# Neural-network predictions (not simulated directly)

When 80.2GeO₂-19.8Li₂O glass (mol%) is calculated with ML-r²SCAN+rVV10 (remark: a learned potential made the glass), the mean bond length is 1.849 Å. We ran ML-r²SCAN+rVV10 on amorphous In76Hf24 oxide (remark: a learned potential made the glass) and found that its mean bond length is 2.144 Å.